Surrogate-model predictions

AlZnAg2 (Pmm2); ML-r²SCAN; plasma energy 7.6 eV
IrRhZr4 (I422); ML-r²SCAN; K0 143 GPa
Ca4Mg3Zr12Pd3 (Pbam), (111) surface; ML-r²SCAN; surface energy per unit area 1.3 J/m²
Hf4SmN3 (P6_3/mmc); ML-r²SCAN; room-temperature resistivity 51 μΩ·cm
amorphous 51.9Al2O3–30.8Y2O3–9.6Ta2O5–7.7SiO2 (mol%); ML-r²SCAN (remark: a learned potential made the glass); ΔEf -3.3 eV per atom
amorphous 31.7Al2O3–41.3SiO2–18.3Sc2O3–8.7La2O3 (mol%); ML-r²SCAN (remark: a learned potential made the glass); predicted band gap Eg including band-tail states 4.3 eV
half-Heusler LiZnN(110) on top of fcc Ac(100); ML-r2SCAN+rVV10 (remark: this method failed a lab check); W_sep 1.8 J/m²
β-Al0.5In0.25Ga1.25O3/β-(In0.25Ga0.75)2O3 interface, pseudomorphic on β-Al0.25Ga1.75O3(010); an ML model of a dielectric-dependent hybrid+SOC (remark: this method failed a lab check); valence band offset Ev(first layer) − Ev(second layer) 0.0 eV
ordered GaAs0.25P0.75 (P-43m), O on the P site; ML-HSE06 (remark: further charges may be stable); acceptor ionization energy (0/-) 1.3 eV
amorphous Sb39S61; ML-r2SCAN+rVV10 (remark: a learned potential made the glass); modulus of elasticity in tension 19 GPa
Rh2P on Si(001), with segregated Bi; ML-r2SCAN with HSE06 band edges (remark: this method failed a lab check); n-type barrier height 0.4 eV
bcc Na(110) on top of L12 ThRh3(111), lattice match 2; ML-r2SCAN+rVV10 (remark: this method failed a lab check); W_sep 1.4 J/m²
ReNa2F6 (P-31m); ML-r2SCAN+rVV10; shear modulus 20 GPa
SrSi on an a-SiO2 substrate; ML-r²SCAN (remark: a learned potential made the glass; this method failed a lab check); effective work function 2.9 eV
MgRh2SeS3 (P4mm), Rh on Se's site; ML-HSE06 (remark: further charges may be stable); E(+/0) - E_VBM 0.4 eV
Ba3MgSb2O9 (P63/mmc); ML-r2SCAN+rVV10; electron effective mass m* 0.4 m_0
AlNi2 (Pnma), Al and Ni on each other's sites, charge: 0; ML-r²SCAN; E_f (close antisite pair) 1.1 eV
CuNi2Ta (I4/mmm); ML-PBEsol; shear modulus 78 GPa
V8Nb2Mn8Zr3Hf3 (P-42m); ML-r²SCAN; room-temperature resistivity 93 μΩ·cm
Sn2MgF6 (P2_1/c); ML-r²SCAN; hole eff. mass 4 m_0
ScSn2 on AlN(10-10); ML-r²SCAN; energy per unit interface area 1.3 J/m²
a-Ge0.9Nb0.1O1.25N0.53/GaN heterojunction; ML-r2SCAN with hybrid band edges (remark: a learned potential made the glass; this method failed a lab check); conduction-band offset ΔEc (insulator relative to the semiconductor) 0.8 eV
amorphous 66.3SiO2–26.7CaO–7Al2O3 (mol%); ML-r²SCAN (remark: a learned potential made the glass); ε(0) 6.5
Ti2TlF7 (Cmmm), neutral Ti vacancy, Ti-rich conditions; ML-r²SCAN; defect formation enthalpy ΔHf 4.2 eV